| Crystal | Functional | Remark | Work of separation [J/m²] |
|---|---|---|---|
| Cu(111)/litharge-structured PbO(001) | ML-r²SCAN+rVV10 | this method failed a lab check | 0.74 |